Estimated by a model fitted to DFT

Formula  Functional  Remark  Result
Fd-3m NdPt2(110)/P-4m2 Si3Ge(112) [diamond structure (110)] interface  estimated r2SCAN+rVV10  this method failed a lab check: work of separation  work of separation per unit area 3.3 J/m²
C2/m TaAs2(20-1)/P63/mmc InGaO3(10-12) interface  estimated r2SCAN+rVV10  this method failed a lab check: work of separation  work of separation per unit area 1.8 J/m²
P-3m1 HfTe2(0001)/Fm-3m Ni(100) interface  estimated r2SCAN+rVV10  -  work of separation per unit area 1.5 J/m²
P63/mmc Hf(0001)/Pm-3n Nb3Sn(100) interface  estimated r2SCAN+rVV10  -  work of separation per unit area 3.9 J/m²
Ag(001) on In2O3(110) (bixbyite structure)  estimated r2SCAN+rVV10  this method failed a lab check: a work of adhesion's change between two substrates  interface separation energy 1.3 J/m²
Cmm2 V2MoO8(010)/P21/m ZrS3(001) interface  estimated r2SCAN+rVV10  -  work of separation per unit area 0.2 J/m²
P63mc BeO(11-20) on F-43m NbRuSb(110)  estimated r2SCAN+rVV10  -  work of separation per unit area 0.7 J/m²
Cmcm Nb2B3(111)/P63/mmc Zn(0001) interface  estimated r2SCAN+rVV10  -  work of separation per unit area 2.3 J/m²